Approximate values: calculated results with some random noise added.

Our approximate r2SCAN (VASP, relaxed) estimate of the segregation energy relative to the bulk for a-Ti0.50(Si,Ge)0.50/Si0.5Ge0.5 contact sample 9 with Al incorporated on Ge site 4 (layer 1, neighbouring atoms: 3 Ti, 2 Ge, 1 Si) is about -0.58 eV.
The approximate r²SCAN functional places the E_rel of an interstitial in the Si0.75Ge0.25 interior vs. the main interface site for interstitial Br at the Si0.75Ge0.25/Si(110) interface (1.19×10¹⁴ per cm²) (remark: another sort of site lies lower; the alloy is an ordered stand-in) at 0.0 eV.
The valence-band edge of GeSe above that of In2Se3-tet that approximate r2SCAN+rVV10 with HSE06 band edges assigns to In2Se3-tet on GeSe (remark: this method failed a lab check: barrier for holes) is 0.21 eV.
This section concerns substitutional Fe on the Al or Ga site at the AlAs/GaAs(001) heterointerface (1.56×10¹⁴ per cm²), whose energy of segregation to the interface from within GaAs in approximate HSE06 is 0.00 eV.
Q: What is the approximate HSE06 (-/2-) level's depth below the conduction band minimum for Ti on Al's site next to Zn on Al's site in α-Al2O3 (R-3c)? A: 1.47 eV.
The approximate r²SCAN prediction for the segregation energy from bulk Ge of Br as an interstitial at the interface of Ge on Si(110) (1.59×10¹⁴ per cm²) (remark: another sort of site lies lower) is -0.02 eV.
We report the approximate r²SCAN band offset shift (GaAs − Ge) for C in place of Ge at the interface of GaAs on Ge(001) (0.78×10¹⁴ per cm²) as about 0.0 eV.
For the (0/2-) level's depth below the conduction band minimum of the Be_Ga–Zn_Ga complex in CuAu-I ordered In0.5Ga0.5As (P-4m2, an ordered alloy) (remark: at or just beyond a band edge in HSE06), approximate HSE06 yields about 0.18 eV.
With the approximate r2SCAN+rVV10 functional, the unrelaxed work of adhesion for monolayer HfS2 on TiSe2 works out to about 0.30 J/m^2.
In the case of a Σ5(310) grain boundary in Ir with S in hole 1 and N for its roomy atom, in a 2-fold cell, the grain boundary segregation energy per defect from approximate r²SCAN is about -1.81 eV.
